Formula  Symmetry  Case  Method  Remark  Result
Sn$_2$ZnMgCu$_4$S$_8$  P-42m  -  ML-r²SCAN  -  shear elastic modulus 29 GPa
Fm-3m TiN(100) covered by I4/m Nb$_4$N$_5$(100), fit 2  -  -  ML-r²SCAN+rVV10  this method failed a lab check  interfacial work of separation 2.0 J m-2
AlGaMgON$_2$  Cmc2$_1$  O vacancy  ML-DD-RSH-CAM  further charges may be stable  transition level ε(0/-1) measured from the VBM 4.9 eV
PbSr$_3$O$_4$  R3m  substitutional B impurity at the O site  ML-HSE  further charges may be stable  transition level ε(0/-1) measured from the VBM 2.1 eV
Pm-3n Mo$_3$Ge(111) contact to Pnma Tl$_2$BeF$_4$(100)  -  -  ML-r²SCAN+rVV10 with HSE06 band edges  this method failed a lab check  Schottky barrier to the conduction band 1.8 eV
SnPt$_3$Ca  P4mm  -  ML-r²SCAN  -  plasma frequency 4.2 eV
CrAl$_3$Mg$_2$O$_8$  R-3m  calculated at 300 K  ML-r²SCAN+U  -  κ$_L$ (isotopically pure) 38 W/(m·K)
SrZrO3/Y0.5Bi0.5ScO3 on K0.5Ag0.5NbO3(001)  -  -  an ML model of a dielectric-dependent hybrid + spin-orbit coupling  this method failed a lab check  E$_v$(first layer) - E$_v$(second layer) -1.4 eV
Ba2Cu(BO3)2  Cmc21  -  ML-r²SCAN  without LO-TO splitting  highest phonon wavenumber at q = 0 (without LO–TO splitting) 1354 cm-1
ScCoCa$_3$O$_6$  R-3c  H interstitial defect  ML-r²SCAN with HSE06 band edges  further charges may be stable  transition level ε(+1/0) measured from the VBM 2.7 eV
CuSr$_2$LiP$_2$  P-6m2  Li vacancy, at the chemical potential limit most favorable to the defect  ML-r²SCAN with HSE06 band edges  further charges may be stable  formation energy with the Fermi level at midgap 0.0 eV
MgLa/diamond(100) Schottky junction  -  -  ML-r²SCAN  -  interfacial energy 2.7 J m-2
Zr$_2$Sc$_3$N$_5$(103) surface  Immm  -  ML-r²SCAN  -  E$_{vac}$ − E$_F$ 2.1 eV
a-HfO$_2$/Pt$_3$Ni interface  -  -  ML-r²SCAN  a learned potential made the glass; this method failed a lab check  Φ$_m$,eff 5.0 eV
AuBTe$_3$  P2/m  -  ML-r²SCAN+rVV10  -  predicted E$_{gap}$ 0.0 eV
amorphous Ta0.6Sm0.4S1.8N0.2 on GaN  -  -  ML-r²SCAN with hybrid band edges  a learned potential made the glass; this method failed a lab check; 4f levels left out  electron injection barrier 0.8 eV